# Values estimated by a neural network for known or invented materials (not first-principles results)

When KBa<sub>3</sub>Sr<sub>4</sub>Zn in P1 is calculated with ML-DFT (r2SCAN), the interband ε<sub>2</sub> at 1.25 eV is 18.4.
We ran ML-DFT (r2SCAN) on HoPt<sub>4</sub>Bi in F-43m and found that its interband ε<sub>2</sub> at 1.25 eV is 28.4.
When Y<sub>2</sub>SnBi in Cmcm is calculated with ML-r2SCAN+rVV10, the interband ε<sub>2</sub> at 1.25 eV is 14.4.
We ran ML-DFT (r2SCAN) on CuIn<sub>4</sub> in P4/nbm and found that its interband ε<sub>2</sub> at 1.25 eV is 43.9.
We ran ML-DFT (r2SCAN) on SrSc<sub>3</sub>Ir in Pm-3m and found that its interband ε<sub>2</sub> at 1.25 eV is 16.8.
When Sr4PdBi2Sb2 in C2/m is calculated with ML-r2SCAN+rVV10, the interband ε<sub>2</sub> at 1.25 eV is 10.9.
We ran ML-DFT (r2SCAN) on Nb<sub>2</sub>W<sub>5</sub>Mo<sub>5</sub> in C2/m and found that its interband ε<sub>2</sub> at 1.25 eV is 32.1.
When AcRhP2 in R-3m is calculated with ML-DFT (r2SCAN), the interband ε<sub>2</sub> at 1.25 eV is 22.6.
We ran ML-DFT (r2SCAN) on Hf2ZnSi2 in C2/m and found that its interband ε<sub>2</sub> at 1.25 eV is 30.5.
When DyPd2Sn2 in P4/nmm is calculated with ML-r2SCAN+rVV10, the interband ε<sub>2</sub> at 1.25 eV is 19.1.
When Hf6C4P in Cmcm is calculated with ML-DFT (r2SCAN), the interband ε<sub>2</sub> at 1.25 eV is 23.3.
When PtMg<sub>4</sub>Si in Pmma is calculated with ML-DFT (r2SCAN), the interband ε<sub>2</sub> at 1.25 eV is 21.5.
When Pt5InGa in P4/mmm is calculated with ML-DFT (r2SCAN), the interband ε<sub>2</sub> at 1.25 eV is 29.7.
We ran ML-DFT (r2SCAN) on Al<sub>5</sub>Mn<sub>3</sub> in P4/mmm and found that its interband ε<sub>2</sub> at 1.25 eV is 36.7.
When YMg<sub>4</sub>Ni<sub>3</sub>P<sub>2</sub>Rh<sub>3</sub> in Cm is calculated with ML-DFT (r2SCAN), the interband ε<sub>2</sub> at 1.25 eV is 25.6.
We ran ML-DFT (r2SCAN) on Ba25Ca5In12Sn8 in P3m1 and found that its interband ε<sub>2</sub> at 1.25 eV is 20.4.